# A fitted model's guesses for real and hypothetical materials

Within ML-DFT-r2SCAN, BaIn2Sb4 (Pnma) is found to have a shear modulus G of 19.5 GPa.